Machine-learning estimates, not calculations

{"compound": "wurtzite ZnO", "system": "1NN complex of Ta on the Zn sublattice with In on the Zn sublattice", "method": "ML-estimated HSE06", "pair binding energy (In_Zn(+1) + Ta_Zn(+3) → In_Zn–Ta_Zn(+4)) [eV]": -1.28}
{"compound": "monoclinic ZrO2", "system": "Li at a Zr site beside a Cl_O substitution", "method": "estimated HSE06", "binding energy for all-neutral constituents [eV]": 5.8}
{"compound": "C", "space_group": "Fd-3m", "system": "extra Cu atom between lattice sites paired with the N_C substitutional defect at nearest-neighbour distance", "method": "ML-estimated HSE06", "binding energy (positive if they attract) (N_C(-1) + Cu_i(0) → N_C–Cu_i(-1)) [eV]": 2.59}
{"compound": "monoclinic HfO2", "space_group": "P21/c", "system": "complex of Ag replacing a Hf atom and a Li_i interstitial", "method": "ML-predicted HSE06", "complex binding energy with E_F at the host's own trapped hole's level [eV]": 0.2}
{"compound": "α-Al2O3", "space_group": "R-3c", "system": "F_i interstitial beside tantalum on the aluminum site", "method": "estimated HSE06", "binding energy (positive if they attract) (between neutral defects) [eV]": 5.1}
{"compound": "Si-I", "system": "one Cl atom in an interstitial position with Pd occupying one Si site as its nearest neighbour", "method": "ML-HSE06", "energy released by the reaction Pd_Si(0) + Cl_i(+1) → Pd_Si–Cl_i(+1) [eV]": 0.98}
{"compound": "4H-SiC", "system": "B_Si-Bi_Si complex", "method": "ML-predicted HSE06", "binding energy (positive if they attract) (B_Si(-1) + Bi_Si(-1) → B_Si–Bi_Si(-2)) [eV]": 0}
{"compound": "zircon, ZrSiO4", "system": "scandium on the zirconium site beside boron replacing a zirconium atom", "method": "ML-predicted HSE06", "binding energy associated with B_Zr(0) + Sc_Zr(-1) → B_Zr–Sc_Zr(-1) [eV]": 0.24}
{"compound": "diamond-cubic Ge", "space_group": "Fd-3m", "system": "Sb on Ge's site next to interstitial N", "method": "ML-predicted HSE06", "energy gain upon Sb_Ge(+1) + N_i(+1) → Sb_Ge–N_i(+2) [eV]": -0.05}
{"compound": "hexagonal GaN", "system": "Ni atom at an interstitial site beside Mn on the Ga site", "method": "ML-estimated HSE06", "binding energy associated with Mn_Ga(-1) + Ni_i(+1) → Mn_Ga–Ni_i(0) [eV]": 1.29}
{"compound": "2H-WS2", "system": "Na_W-V_S complex", "method": "surrogate HSE06", "binding energy (positive if they attract) (Na_W(-1) + v_S(0) + h⁺ → Na_W–v_S(0)) [eV]": 1.5}
{"compound": "rutile GeO2", "system": "Te on the O sublattice adjacent to the C-on-O substitution", "method": "surrogate HSE06", "binding energy in the neutral charge state [eV]": 1.55}
{"compound": "HfSiO4", "space_group": "I41/amd", "system": "nearest-neighbour configuration of one Al atom in place of a host Hf atom and the F_i defect", "method": "ML-estimated HSE06", "binding energy at E_F = the valence band's top [eV]": 0.96}
{"compound": "wurtzite AlN", "system": "substitutional Fe on the Al sublattice paired with an extra, interstitial Na atom", "method": "surrogate HSE06", "complex binding energy with E_F at mid-gap [eV]": 0.43}
{"compound": "zinc-blende SiGe", "system": "zinc atom occupying a silicon site beside zinc on the silicon site, an ordered alloy", "method": "ML-estimated HSE06", "binding energy (positive if they attract) (Zn_Si(-1) + Zn_Si(0) → Zn_Si–Zn_Si(-1)) [eV]": 0.24}
{"compound": "beta-Ga2O3", "system": "interstitial fluorine beside interstitial chromium", "method": "ML-predicted HSE06", "binding energy for Cr_i(+3) + F_i(0) → Cr_i–F_i(+3) [eV]": 0.47}
{"compound": "C-type Y2O3", "system": "Be-on-Y substitution adjacent to a single F interstitial", "method": "ML-HSE06", "binding energy (attraction positive) for Be_Y(0) + F_i(0) → Be_Y–F_i(0) [eV]": 1.34}
{"compound": "bixbyite In2O3", "system": "1NN complex of the Ge_In substitutional defect with Ge on the In sublattice", "method": "ML-predicted HSE06", "binding energy in the neutral charge state [eV]": -0.3}
{"compound": "zinc-blende GaP", "system": "O_P-Ta_Ga complex", "method": "ML-HSE06", "binding energy with pair and constituents neutral [eV]": 1.1}
{"compound": "zinc-blende GaAs", "space_group": "F-43m", "system": "Cl at an interstitial site next to one Li atom in an interstitial position", "method": "surrogate HSE06", "binding energy of the neutral pair [eV]": 1.27}
{"compound": "InGaZnO4", "space_group": "P2/m", "system": "In on Ga's site next to P on In's site, an ordered alloy", "method": "ML-HSE06", "binding energy (positive if they attract) (Fermi level at the valence band's top) [eV]": 0.08}
{"compound": "beta-Si3N4", "system": "Ge occupying one Si site with Sn occupying one Si site as its nearest neighbour", "method": "estimated HSE06", "binding energy of the -2 complex [eV]": 0.07}
{"compound": "α-SnO", "space_group": "P4/nmm", "system": "first-neighbour pair formed by the La_Sn substitutional defect and Te at a site normally held by O", "method": "ML-estimated HSE06", "energy released by the reaction La_Sn(-1) + Te_O(0) → La_Sn–Te_O(-1) [eV]": 0.2}
{"compound": "MgO", "space_group": "Fm-3m", "system": "Li on Mg's site next to Zr on Mg's site", "method": "ML-estimated HSE06", "binding energy (positive if they attract) (Li_Mg(-1) + Zr_Mg(0) → Li_Mg–Zr_Mg(-1)) [eV]": 0.17}